A fitted model's guesses for real and hypothetical materials.

[ML-PBE0] AcO6VZr (P2/m) (remark: without LO-TO splitting): highest Γ-point phonon frequency = 840 cm^-1
[ML-r²SCAN+rVV10] CdCsTe3Tm (Cmcm) (remark: without LO-TO splitting): highest Γ-point phonon frequency = 168 cm^-1
[ML-DFT-r2SCAN] HoPS4 (I41/acd) (remark: without LO-TO splitting): highest Γ-point phonon frequency = 604 cm^-1
[ML-DFT-r2SCAN] B3BaF12 (P63/m) (remark: without LO-TO splitting): highest Γ-point phonon frequency = 1056 cm^-1
[ML-DFT-r2SCAN] BaLa2Lu2O7 (P42/mnm) (remark: without LO-TO splitting): highest Γ-point phonon frequency = 680 cm^-1
[ML-r²SCAN+rVV10] La3O4SnY (C2/m) (remark: without LO-TO splitting): highest Γ-point phonon frequency = 485 cm^-1
[ML-DFT-r2SCAN] Ga3Te4 (C2/m) (remark: without LO-TO splitting): highest Γ-point phonon frequency = 236 cm^-1
[ML-DFT-r2SCAN] Ge2Se (I4/mmm) (remark: without LO-TO splitting): highest Γ-point phonon frequency = 204 cm^-1